Estimated by a model fitted to DFT

1. kesterite Cu2ZnSnS4(100)/monoclinic HfSe3(001) junction: surrogate r²SCAN+rVV10 interfacial work of separation 0.19 J/m2
2. P63/mmc Sr(10-11) on Pnma Sr2Sn(001): surrogate r²SCAN+rVV10 (remark: this method failed a lab check: work of separation) interfacial work of separation 0.74 J/m2
3. β-Mo2N(001)/trigonal Ag2BaS2(10-11) junction: surrogate r²SCAN+rVV10 (remark: this method failed a lab check: work of separation) interfacial work of separation 1.34 J/m2
4. hexagonal MgTe(11-20)/cubic RbI(110) junction: surrogate r²SCAN+rVV10 interfacial work of separation 0.26 J/m2